# Properties predicted by machine learning for materials that may not exist (not first-principles results)

orthorhombic ScZn$_{2}$Ir [Cmcm] was studied in ML-r²SCAN, where its colour CIELAB (L*) equals 77.

Within ML-r²SCAN, orthorhombic ScMg$_{5}$Ga$_{6}$ [Immm] is found to have a colour CIELAB (L*) of 87.

Within ML-r²SCAN, hexagonal Sr$_{2}$CaZn$_{6}$ [P6/mmm] is found to have a colour CIELAB (L*) of 88.

SrAlPt3 [I4mm] was studied in ML-r²SCAN, where its colour CIELAB (L*) equals 79.

orthorhombic InGeCo$_{2}$ [Amm2] was studied in ML-r²SCAN, where its colour CIELAB (L*) equals 76.

Within ML-r²SCAN, Ti3AuN [#63] is found to have a colour CIELAB (L*) of 78.

BiP2S6 [R3] was studied in ML-r2SCAN+rVV10, where its colour CIELAB (L*) equals 58.

Within ML-r²SCAN, Sr2Rh2Ge [Fdd2] is found to have a colour CIELAB (L*) of 75.

Within ML-r²SCAN, orthorhombic Mg$_{3}$Zr$_{3}$Be$_{3}$Ni$_{4}$ [Pma2] is found to have a colour CIELAB (L*) of 79.

tetragonal InPt$_{5}$Bi [P4/mmm] was studied in ML-r²SCAN, where its colour CIELAB (L*) equals 86.

Within ML-r²SCAN, Sr5Mg [C2/m] is found to have a colour CIELAB (L*) of 84.

Within ML-r²SCAN, monoclinic Mg$_{4}$IrGe [C2/c] is found to have a colour CIELAB (L*) of 78.

trigonal La$_{3}$YTl$_{4}$Pd$_{4}$ [P$\bar{3}$m1] was studied in ML-r²SCAN, where its colour CIELAB (L*) equals 76.

Within ML-r²SCAN, rhombohedral V$_{3}$Fe$_{5}$Zn$_{2}$ [R3m] is found to have a colour CIELAB (L*) of 79.

tetragonal Pd$_{14}$InZn [P4/mmm] was studied in ML-r²SCAN, where its colour CIELAB (L*) equals 85.

Y8SiP3Se4 [R-3m] was studied in ML-r2SCAN+rVV10, where its colour CIELAB (L*) equals 58.

TiZr2N2 [Immm] was studied in ML-r²SCAN, where its colour CIELAB (L*) equals 77.

Within ML-r2SCAN+rVV10, monoclinic Ba$_{2}$YS$_{3}$ [C2/m] is found to have a colour CIELAB (L*) of 30.

hexagonal SrZrPt$_{4}$Ga$_{2}$ [P$\bar{6}$m2] was studied in ML-r²SCAN, where its colour CIELAB (L*) equals 73.

Within ML-r²SCAN, tetragonal MgAu$_{2}$ZnIn [I$\bar{4}$m2] is found to have a colour CIELAB (L*) of 89.

Within ML-r²SCAN, rhombohedral Ba$_{2}$HfAl$_{2}$Ga$_{4}$PAu$_{6}$ [R$\bar{3}$m] is found to have a colour CIELAB (L*) of 80.

monoclinic La$_{6}$NiSe$_{3}$S$_{2}$ [C2/m] was studied in ML-r²SCAN, where its colour CIELAB (L*) equals 54.

AlFeAg7Au2 [P4mm] was studied in ML-r²SCAN, where its colour CIELAB (L*) equals 88.

Within ML-r²SCAN, rhombohedral Y$_{8}$As$_{3}$PSe$_{4}$ [R$\bar{3}$m] is found to have a colour CIELAB (L*) of 48.

Within ML-r²SCAN, monoclinic Y$_{4}$Nb$_{12}$Zn$_{3}$Ga$_{2}$Fe [C2/m] is found to have a colour CIELAB (L*) of 81.

monoclinic Mg$_{6}$TaTi$_{5}$InGa [P2/m] was studied in ML-r²SCAN, where its colour CIELAB (L*) equals 82.

Within ML-r²SCAN, Mg4Ni3Ga [R-3m] is found to have a colour CIELAB (L*) of 79.

Within ML-r²SCAN, rhombohedral Ba$_{3}$Pd$_{7}$Al$_{2}$ [R$\bar{3}$m] is found to have a colour CIELAB (L*) of 76.

Within ML-r²SCAN, tetragonal ScSnGa$_{2}$ [P$\bar{4}$] is found to have a colour CIELAB (L*) of 86.

La3Os [Immm] was studied in ML-r²SCAN, where its colour CIELAB (L*) equals 78.

Within ML-r²SCAN, tetragonal LaNb$_{2}$Ga$_{2}$ [P4/mbm] is found to have a colour CIELAB (L*) of 76.

Y2Ni3P4 [P-4m2] was studied in ML-r²SCAN, where its colour CIELAB (L*) equals 73.